According to ML-r2SCAN+U shifted to the HSE06 gap, monoclinic Mn2BaO4 (P2_1/m, monoclinic) has a refractive index in the long-wavelength limit of 2.03.